Surrogate-model predictions for possibly hypothetical materials (not first-principles results).

Calculations on CaInAlF6 (space group P312) with ML-r2SCAN + SOC yield a conduction-electron spin splitting of 0.0 meV. With ML-r2SCAN + SOC, we obtain for LiAlZrO4 (space group Imma) a conduction-electron spin splitting of 0.0 meV. With ML-r2SCAN + SOC, we obtain for P28H36S2 (space group P-1) a conduction-electron spin splitting of 0.0 meV. With ML-r2SCAN + SOC, we obtain for C11H9F2NO2 (space group P-1) a conduction-electron spin splitting of 0.0 meV. With ML-r2SCAN + SOC, we obtain for K3ZnBr5 (space group Pnma) a conduction-electron spin splitting of 0.0 meV. With ML-r2SCAN + SOC, we obtain for Cs2GeTe4 (space group Pnma) a conduction-electron spin splitting of 0.0 meV. Calculations on Li2CeZrTlCl11 (space group P-1) with ML-r2SCAN + SOC yield a conduction-electron spin splitting of 0.0 meV. Calculations on Ga2Si2Ge3Te3 (space group P-31m) with ML-r2SCAN + SOC yield a conduction-electron spin splitting of 0.0 meV. Calculations on ZnGaPO (space group P2) with ML-r2SCAN + SOC yield a conduction-electron spin splitting of 0.0 meV. Calculations on RbDyTe2 (space group R-3m) with ML-r2SCAN + SOC yield a conduction-electron spin splitting of 0.0 meV. Calculations on Ba4As2Se (space group I41/amd) with ML-r2SCAN + SOC yield a conduction-electron spin splitting of 0.0 meV. Calculations on LiTlP2Se2S2 (space group Pm) with ML-r2SCAN + SOC yield a conduction-electron spin splitting of 27.0 meV. With ML-r2SCAN + SOC, we obtain for K12Th6Np3CoC6N24 (space group Pm) a conduction-electron spin splitting of 0.6 meV. With ML-r2SCAN + SOC, we obtain for ZnCuC8 (space group P4_12_12) a conduction-electron spin splitting of 0.1 meV. Calculations on CsSrBrF2 (space group P4/mmm) with ML-r2SCAN + SOC yield a conduction-electron spin splitting of 0.0 meV. Calculations on Be3GeS6 (space group P-62m) with ML-r2SCAN + SOC yield a conduction-electron spin splitting of 0.0 meV.